Surrogate-model predictions

{"compound": "W(100) [Pm-3n]/V(111) [Im-3m] interface", "method": "ML-estimated r2SCAN+rVV10", "work of separation per unit area [J m⁻²]": 5.91}
{"compound": "Pm-3m Ba3SnO(110) on I4/mmm Pa(101)", "method": "ML-estimated r2SCAN+rVV10", "work of separation per unit area [J m⁻²]": 1.31}
{"compound": "PtCoO2(01-12) [R-3m]/Cu3Sn(100) [Pmmn] interface", "method": "ML-estimated r2SCAN+rVV10", "work of separation per unit area [J m⁻²]": 1.88}
{"compound": "ZrIr3(100) [Pm-3m]/Ge(100) [Fd-3m] interface", "method": "ML-estimated r2SCAN+rVV10", "remark": "this method failed a lab check: work of separation", "work of separation per unit area [J m⁻²]": 4.64}
{"compound": "Ni3P(110) [I-4]/La2O2Te(103) [I4/mmm] interface", "method": "ML-estimated r2SCAN+rVV10", "remark": "this method failed a lab check: work of separation", "work of separation per unit area [J m⁻²]": 1.28}
{"compound": "Pd(001)/V2C(110) interface", "method": "ML-estimated r2SCAN+rVV10", "remark": "this method has passed no lab check, and failed one on pairs that react", "interface separation energy [J m⁻²]": 4.56}
{"compound": "Be(0001)/MoSi2(001) interface", "method": "ML-estimated r2SCAN+rVV10", "remark": "this method has passed no lab check, and failed one on pairs that react", "interface separation energy [J m⁻²]": 2.43}
{"compound": "SrNbO3(101) [Pnma]/Cu3NbSe4(100) [P-43m] interface", "method": "ML-estimated r2SCAN+rVV10", "remark": "this method failed a lab check: work of separation", "work of separation per unit area [J m⁻²]": 1.56}
{"compound": "YGe3(010) [Cmcm]/RbLaO2(10-14) [R-3m] interface", "method": "ML-estimated r2SCAN+rVV10", "remark": "this method failed a lab check: work of separation", "work of separation per unit area [J m⁻²]": 1.6}
{"compound": "NbB2(10-11) [P6/mmm]/Rh(110) [Fm-3m] interface", "method": "ML-estimated r2SCAN+rVV10", "work of separation per unit area [J m⁻²]": 4.32}
{"compound": "Ni(111)/MoB2(01−12) interface", "method": "ML-estimated r2SCAN+rVV10", "remark": "this method has passed no lab check, and failed one on pairs that react", "interface separation energy [J m⁻²]": 3.88}
{"compound": "ZrSiS(001) [P4/nmm]/Y3GaO6(110) [Cmc21] interface", "method": "ML-estimated r2SCAN+rVV10", "remark": "this method failed a lab check: work of separation", "work of separation per unit area [J m⁻²]": 0.68}